Machine-learning estimates (not simulated directly).

crystalline Zr$_{3}$Pt/a-Al$_{2}$O$_{3}$ gate stack by ML-r²SCAN (remark: a learned potential made the glass; this method failed a lab check) => effective work function 3.70 eV
AgOs on amorphous Al2O3 by ML-r²SCAN (remark: a learned potential made the glass; this method failed a lab check) => effective work function 4.08 eV
crystalline HfNbN$_{2}$/a-HfO$_{2}$ gate stack, interfacial oxygen 4.5 nm⁻² by ML-r²SCAN (remark: a learned potential made the glass; this method failed a lab check) => effective work function 4.42 eV
Sc$_{3}$Nb/a-ZrO$_{2}$ gate stack by ML-r²SCAN (remark: a learned potential made the glass; this method failed a lab check) => effective work function 3.59 eV
AlCr on amorphous HfO2 with 4.5 O/nm² between them by ML-r²SCAN (remark: a learned potential made the glass; this method failed a lab check) => effective work function 3.69 eV
Y3Ba on amorphous HfO2 by ML-r²SCAN (remark: a learned potential made the glass; this method failed a lab check) => effective work function 3.23 eV
crystalline TiC on amorphous SiO2 by ML-r²SCAN (remark: a learned potential made the glass; this method failed a lab check) => effective work function 4.65 eV
crystalline Nb$_{3}$TiN$_{4}$/a-Al$_{2}$O$_{3}$ gate stack by ML-r²SCAN (remark: a learned potential made the glass; this method failed a lab check) => effective work function 3.77 eV